Crystal & Method & Remark & Electron barrier from the first layer into the second [eV] \\
\hline
interface of Si$_{0.25}$Ge$_{0.75}$ with Si$_{0.4375}$Ge$_{0.5625}$ (substrate: Si(001)) & ML-HSE06 + spin-orbit coupling & this method failed a lab check & -0.07 \\
interface of CdS with Zn$_{0.5625}$Mg$_{0.4375}$S$_{0.4375}$Te$_{0.5625}$ (substrate: GaSb(001)) & ML-HSE06 + spin-orbit coupling & this method failed a lab check & 1.05 \\
interface of In$_{0.25}$Ga$_{0.75}$N with In$_{0.0625}$Al$_{0.3125}$Ga$_{0.625}$N (substrate: In$_{0.0625}$Ga$_{0.9375}$N(10−10)) & ML-HSE06 + spin-orbit coupling & this method failed a lab check & 0.72 \\
interface of AlAs$_{0.125}$Sb$_{0.875}$ with In$_{0.125}$Al$_{0.875}$As$_{0.25}$Sb$_{0.75}$ (substrate: Zn$_{0.625}$Cd$_{0.375}$Se(001)) & ML-HSE06 + spin-orbit coupling & this method failed a lab check & -0.03 \\
AlAs0.625P0.375/AlAs0.25P0.75 on GaAs(001) & ML-HSE06 + spin-orbit coupling & this method failed a lab check & -0.17 \\
interface of In$_{0.6875}$Al$_{0.0625}$Ga$_{0.25}$As with ZnTe (substrate: Zn$_{0.125}$Cd$_{0.875}$Se(001)) & ML-HSE06 + spin-orbit coupling & this method failed a lab check & 1.44 \\
Zn0.1875Cd0.8125Se/InAs on InP(110) & ML-HSE06 + spin-orbit coupling & this method failed a lab check & -0.19 \\
interface of ZnS$_{0.1875}$Te$_{0.8125}$ with GaAs (substrate: MgSe(110)) & ML-HSE06 + spin-orbit coupling & this method failed a lab check & -0.95 \\
interface of In$_{0.375}$Ga$_{0.625}$As$_{0.8125}$P$_{0.1875}$ with MgS$_{0.3125}$Se$_{0.6875}$ (substrate: GaAs$_{0.8125}$P$_{0.1875}$(110)) & ML-HSE06 + spin-orbit coupling & this method failed a lab check & 0.50 \\
interface of In$_{0.375}$Ga$_{0.625}$As$_{0.5625}$Sb$_{0.4375}$ with MgSe (substrate: InP(001)) & ML-HSE06 + spin-orbit coupling & this method failed a lab check & 0.74 \\
interface of In$_{0.25}$Ga$_{0.75}$As with GaP$_{0.875}$Sb$_{0.125}$ (substrate: GaAs$_{0.8125}$Sb$_{0.1875}$(001)) & ML-HSE06 + spin-orbit coupling & this method failed a lab check & 0.36 \\
Al0.375Ga0.625P/AlAs0.125P0.875 on GaP(001) & ML-HSE06 + spin-orbit coupling & this method failed a lab check & -0.40 \\
interface of In$_{0.5625}$Al$_{0.1875}$Ga$_{0.25}$P with In$_{0.5625}$Al$_{0.25}$Ga$_{0.1875}$As (substrate: GaAs(110)) & ML-HSE06 + spin-orbit coupling & this method failed a lab check & -0.37 \\
In0.1875Ga0.8125As0.5625P0.4375/Si0.125Ge0.875 on InP(110) & ML-HSE06 + spin-orbit coupling & this method failed a lab check & -0.12 \\
interface of ZnTe with In$_{0.875}$Ga$_{0.125}$As$_{0.4375}$P$_{0.5625}$ (substrate: ZnTe(001)) & ML-HSE06 + spin-orbit coupling & this method failed a lab check & -1.31 \\
interface of Si$_{0.1875}$Ge$_{0.8125}$ with Si$_{0.9375}$Sn$_{0.0625}$ (substrate: GaSb(001)) & ML-HSE06 + spin-orbit coupling & this method failed a lab check & -0.24 \\
interface of Al$_{0.875}$Ga$_{0.125}$As$_{0.75}$P$_{0.25}$ with MgS$_{0.875}$Te$_{0.125}$ (substrate: MgS(110)) & ML-HSE06 + spin-orbit coupling & this method failed a lab check & 0.22 \\
interface of GaAs with GaAs$_{0.9375}$P$_{0.0625}$ (substrate: In$_{0.125}$Ga$_{0.875}$As(001)) & ML-HSE06 + spin-orbit coupling & this method failed a lab check & 0.03 \\
interface of MgTe with GaAs$_{0.8125}$P$_{0.1875}$ (substrate: GaAs$_{0.5625}$Sb$_{0.4375}$(110)) & ML-HSE06 + spin-orbit coupling & this method failed a lab check & -0.86 \\
interface of Si with ZnS$_{0.625}$Te$_{0.375}$ (substrate: Ge(001)) & ML-HSE06 + spin-orbit coupling & this method failed a lab check & 0.78 \\
interface of ZnSe$_{0.6875}$Te$_{0.3125}$ with Si$_{0.78125}$Ge$_{0.21875}$ (substrate: Si$_{0.84375}$Ge$_{0.15625}$(110)) & ML-HSE06 + spin-orbit coupling & this method failed a lab check & -0.23 \\
interface of Al$_{0.8125}$Ga$_{0.1875}$As with GaP (substrate: In$_{0.125}$Ga$_{0.875}$P(001)) & ML-HSE06 + spin-orbit coupling & this method failed a lab check & 0.25 \\
interface of Hg$_{0.125}$Mg$_{0.875}$S with Ge (substrate: Si$_{0.25}$Ge$_{0.75}$(001)) & ML-HSE06 + spin-orbit coupling & this method failed a lab check & 0.00 \\
interface of Si$_{0.1875}$Ge$_{0.8125}$ with Si$_{0.03125}$Ge$_{0.96875}$ (substrate: In$_{0.25}$Ga$_{0.75}$As(110)) & ML-HSE06 + spin-orbit coupling & this method failed a lab check & -0.03 \\
interface of GaAs$_{0.4375}$Sb$_{0.5625}$ with In$_{0.3125}$Al$_{0.25}$Ga$_{0.4375}$As (substrate: In$_{0.25}$Al$_{0.75}$As(001)) & ML-HSE06 + spin-orbit coupling & this method failed a lab check & -0.22 \\
interface of GaAs$_{0.5}$Sb$_{0.5}$ with In$_{0.625}$Ga$_{0.375}$As (substrate: AlP$_{0.25}$Sb$_{0.75}$(001)) & ML-HSE06 + spin-orbit coupling & this method failed a lab check & -0.47 \\
interface of In$_{0.8125}$Al$_{0.1875}$As with ZnSe$_{0.9375}$Te$_{0.0625}$ (substrate: In$_{0.75}$Al$_{0.25}$As(001)) & ML-HSE06 + spin-orbit coupling & this method failed a lab check & 0.47 \\
interface of In$_{0.625}$Ga$_{0.375}$As$_{0.5625}$P$_{0.4375}$ with GaSb (substrate: InP$_{0.8125}$Sb$_{0.1875}$(001)) & ML-HSE06 + spin-orbit coupling & this method failed a lab check & 0.72 \\
interface of In$_{0.8125}$Ga$_{0.1875}$As with Zn$_{0.5}$Cd$_{0.5}$Se (substrate: InP(001)) & ML-HSE06 + spin-orbit coupling & this method failed a lab check & 0.40 \\
interface of In$_{0.4375}$Ga$_{0.5625}$As$_{0.4375}$Sb$_{0.5625}$ with AlAs$_{0.5625}$Sb$_{0.4375}$ (substrate: GaAs$_{0.4375}$P$_{0.5625}$(001)) & ML-HSE06 + spin-orbit coupling & this method failed a lab check & 0.06 \\
interface of In$_{0.125}$Al$_{0.875}$N with Mg$_{0.25}$Cd$_{0.0625}$Zn$_{0.6875}$O (substrate: Cd$_{0.25}$Zn$_{0.75}$O(0001)) & ML-HSE06 + spin-orbit coupling & this method failed a lab check & -0.81 \\
interface of InP$_{0.75}$Sb$_{0.25}$ with CdS$_{0.625}$Se$_{0.375}$ (substrate: Zn$_{0.125}$Mg$_{0.875}$Se(001)) & ML-HSE06 + spin-orbit coupling & this method failed a lab check & -0.19 \\